Estimated by a model fitted to DFT

ferroelectric orthorhombic HfO2, Sr_Hf-Cu_i pair
functional: estimated HSE06
association energy for Sr_Hf(-1) + Cu_i(+2) → Sr_Hf–Cu_i(+1): 0.96 eV

rutile SnO2, C on the O site next to Sb in place of one Sn atom
functional: ML-predicted HSE06
remark: shallow levels aren't counted
E(+7/+5) − E_VBM: 0.51 eV